ML estimates for materials that may not exist (not first-principles results).

[ML-DFT-r2SCAN] Sr2SnO4 [P4122]: effective longitudinal optical phonon frequency = 60.0 meV
[ML-DFT-r2SCAN] AlCa2SiB2H9 [Pna21]: effective longitudinal optical phonon frequency = 41.0 meV
[ML-DFT-r2SCAN] EuLaNiSrO6 [Pc]: effective longitudinal optical phonon frequency = 51.8 meV
[ML-r²SCAN+rVV10 and r²SCAN] Zn3Rb2S4 [Ibam]: effective longitudinal optical phonon frequency = 27.7 meV
[ML-DFT-r2SCAN] Al5LiS8 [P-42m]: effective longitudinal optical phonon frequency = 52.5 meV
[ML-DFT-r2SCAN] PbCsLuF6 [Amm2]: effective longitudinal optical phonon frequency = 35.6 meV
[ML-DFT-r2SCAN] BiZnO5P [P21/c]: effective longitudinal optical phonon frequency = 51.4 meV
[ML-DFT-r2SCAN] SrSi7P10 [P1]: effective longitudinal optical phonon frequency = 20.6 meV
[ML-DFT-r2SCAN] TiCuF6 [C2/c]: effective longitudinal optical phonon frequency = 60.6 meV
[ML-DFT-r2SCAN] Ti2Nd2O5S2 [I4/mmm]: effective longitudinal optical phonon frequency = 66.6 meV
[ML-DFT-r2SCAN] AlBa2F7 [C2/c]: effective longitudinal optical phonon frequency = 37.8 meV
[ML-DFT-r2SCAN] TaNaO3 [C2/c]: effective longitudinal optical phonon frequency = 68.9 meV
[ML-DFT-r2SCAN] Cd4Al6O12S [I-43m]: effective longitudinal optical phonon frequency = 52.1 meV
[ML-DFT-r2SCAN] MgBaGe2O6 [R3]: effective longitudinal optical phonon frequency = 61.5 meV
[ML-r²SCAN+rVV10 and r²SCAN] CsCa2WBr4O6F5 [C2/m]: effective longitudinal optical phonon frequency = 33.0 meV
[ML-DFT-r2SCAN] BaInF5 [C2/c]: effective longitudinal optical phonon frequency = 37.5 meV
[ML-DFT-r2SCAN] SnHgSr2S5 [Cmc21]: effective longitudinal optical phonon frequency = 24.0 meV
[ML-r²SCAN+rVV10 and r²SCAN] Ba3H3Se2IO7 [C2]: effective longitudinal optical phonon frequency = 29.5 meV
[ML-r²SCAN+rVV10 and r²SCAN] GaCdAgTe3 [Cm]: effective longitudinal optical phonon frequency = 20.7 meV
[ML-DFT-r2SCAN] In11AuRb8 [R-3c]: effective longitudinal optical phonon frequency = 12.0 meV
[ML-DFT-r2SCAN] Mo2In4PN7 [P4122]: effective longitudinal optical phonon frequency = 64.0 meV
[ML-DFT-r2SCAN] Gd6Lu2Al11InO30 [P-1]: effective longitudinal optical phonon frequency = 69.9 meV
[ML-DFT-r2SCAN] SrBeLaBiO6 [P21/c]: effective longitudinal optical phonon frequency = 57.4 meV
[ML-r²SCAN+rVV10 and r²SCAN] ZrCl2F10 [P21/c]: effective longitudinal optical phonon frequency = 50.3 meV
[ML-r²SCAN+rVV10 and r²SCAN] TlSbGe2O6 [P21]: effective longitudinal optical phonon frequency = 37.2 meV
[ML-DFT-r2SCAN] CaSe2O7 [P21]: effective longitudinal optical phonon frequency = 48.0 meV
[ML-DFT-r2SCAN] Al2UPS5 [P63/m]: effective longitudinal optical phonon frequency = 37.3 meV
[ML-r²SCAN+rVV10 and r²SCAN] InScSr2Te5 [Cmc21]: effective longitudinal optical phonon frequency = 18.9 meV
[ML-r²SCAN+rVV10 and r²SCAN] Sr3TeO2 [P-3m1]: effective longitudinal optical phonon frequency = 39.4 meV
[ML-DFT-r2SCAN] RaLi2SiO4 [P63cm]: effective longitudinal optical phonon frequency = 43.1 meV
[ML-DFT-r2SCAN] ScZrSbO6 [P42nm]: effective longitudinal optical phonon frequency = 80.9 meV
[ML-DFT-r2SCAN] MoZnSr2O6 [P2/m]: effective longitudinal optical phonon frequency = 66.1 meV